Estimates, from a fitted model

SrMg(CO3)2? ML-estimated bulk modulus is 80 GPa.